Estimated by a model fitted to DFT

surrogate DFT-HSE06 predicts that the Na-Sc pair (Na_i–Sc_Ga) in wurtzite GaN has an E_bind (energy released on pairing) for Fermi level in the middle of the gap of 0.11 eV.
ML-DFT-HSE06 gives the Sn-Ag pair (Sn_Hf–Ag_Hf) in monoclinic HfO2 (remark: shallow levels aren't counted) a (0/−1) CTL above the VBM of 0.88 eV.
ML-predicted DFT-HSE06 gives the Sr-Li pair (Sr_Zn–Li_Zn) in InGaZnO4 in P2/m, no. 10 (compositionally ordered alloy) (remark: shallow levels aren't counted) a (+1/0) CTL above the VBM of 0.45 eV.
ML-predicted DFT-r2SCAN gives Cu interstitial migration in α-quartz SiO2 (q=+2) a migration barrier of 0.12 eV.
ML-predicted DFT-HSE06 predicts that Pd on Si's site next to a vacancy of Si in diamond cubic Si in Fd-3m has an E_bind (energy released on pairing) for Fermi level in the middle of the gap of 2.93 eV.
estimated DFT-HSE06 predicts that the N-Re pair (N_i–Re_Al) in wurtzite AlN has an E_bind (energy released on pairing) for Re_Al^• + N_i′ ⇌ (Re_Al–N_i)^× of 2.27 eV.
surrogate DFT-HSE06 predicts that Pt migration by the interstitial mechanism in ZrO2 in P42/nmc (tetragonal, charge 0) has a migration barrier of 1.53 eV.
surrogate DFT-HSE06 predicts that the Y-Li pair (Y_Zn–Li_Zn) in wurtzite ZnO has an E_bind (energy released on pairing) for Li_Zn′ + Y_Zn^• ⇌ (Li_Zn–Y_Zn)^× of 0.62 eV.
ML-estimated DFT-HSE06 predicts that the Ti-Al pair (Ti_Ge–Al_Ge) in rutile GeO2 in P42/mnm, no. 136 has an E_bind (energy released on pairing) for Al_Ge^× + Ti_Ge^× ⇌ (Al_Ge–Ti_Ge)^× of 0.07 eV.
ML-DFT-r2SCAN predicts that Ta interstitial migration in 3C-SiC (q=0) has a migration barrier of 1.63 eV.
ML-estimated DFT-HSE06 predicts that the Zn-P pair (Zn_Ga–P_O) in beta-Ga2O3 in C2/m, no. 12 has an E_bind (energy released on pairing) for P_O^× + Zn_Ga′ ⇌ (P_O–Zn_Ga)′ of 0.2 eV.
ML-predicted DFT-HSE06 gives the P-Na pair (P_F–Na_Ca) in fluorite CaF2 (remark: shallow levels aren't counted) a (−1/−2) CTL above the VBM of 5.66 eV.
estimated DFT-HSE06 predicts that In on Ge's site next to interstitial Mn in diamond-cubic Ge in Fd-3m (remark: shallow levels aren't counted) has a (+1/0) CTL above the VBM of 0.55 eV.
estimated DFT-HSE06 gives the Pt-Be pair (Pt_C–Be_C) in cubic diamond (C) (remark: shallow levels aren't counted) a (−1/−2) CTL above the VBM of 4.69 eV.
surrogate DFT-HSE06 gives the Sc-Sc pair (Sc_Si–Sc_Si) in β-Si3N4 in P63/m, no. 176 an E_bind (energy released on pairing) for Sc_Si^× + Sc_Si^• ⇌ (Sc_Si–Sc_Si)^• of 0.49 eV.
ML-estimated DFT-HSE06 gives the P-F pair (P_Ga–F_As) in zinc-blende GaAs (remark: shallow levels aren't counted) a (+2/0) CTL above the VBM of 0.62 eV.